Estimated by a model fitted to DFT

m-HfO<sub>2</sub>, Li-vacancy pair (Li<sub>Hf</sub>–V<sub>Hf</sub>)
functional: ML-predicted HSE06
E<sub>b</sub> (isolated defects minus complex) for (Li<sub>Hf</sub>-V<sub>Hf</sub>)[-] formed from Li<sub>Hf</sub>[-] + V<sub>Hf</sub>[0]: 1.42 eV

2H-MoS2 (space group P63/mmc), N on S's site next to a vacancy of Mo
functional: surrogate HSE06
E<sub>b</sub> (isolated defects minus complex) for (N<sub>S</sub>-V<sub>Mo</sub>)[0] formed from N<sub>S</sub>[0] + V<sub>Mo</sub>[0]: 0.45 eV

argutite (GeO<sub>2</sub>), B-Mo pair (B<sub>Ge</sub>–Mo<sub>Ge</sub>)
functional: ML-HSE06
remark: shallow levels aren't counted
acceptor level (0/-) above E<sub>v</sub>: 3.38 eV

ZrHfO<sub>4</sub> (space group Pc, monoclinic), F-Ti pair (F<sub>O</sub>–Ti<sub>Zr</sub>), an ordered alloy
functional: ML-estimated HSE06
remark: shallow levels aren't counted
acceptor level (0/-) above E<sub>v</sub>: 4.89 eV